Neural-network predictions for possibly hypothetical materials (not first-principles results)

We ran ML-r2SCAN+rVV10 with HSE06 band edges on monolayer ZrSe2 on PtTe (remark: this method failed a lab check) and found that its ΦBn is 0.24 eV.